Surrogate-model predictions

## alpha-quartz SiO2 [P3221], C occupying one O site and the C_i defect side by side
ML-estimated HSE06 results
binding energy (positive if they attract) (between neutral defects): 4.28 eV

## α-Al2O3 [R-3c], Fe on the Al site next to N substituting for O
ML-predicted HSE06 results
binding energy of the -1 complex: 0.48 eV

## silicon, copper atom at an interstitial site next to interstitial nickel
ML-predicted HSE06 results
pair binding energy for a Fermi level at the valence band's top: 0.12 eV

## La2O3, Cl interstitial [+3], hexagonal
estimated r2SCAN results
hopping barrier for long-range diffusion: 1.64 eV